Machine-learning estimates, not calculations

Immm CsS(011) covered by P4_2/nmc HfO2(001); ML-r2SCAN+rVV10; W_sep: 0.36 J/m2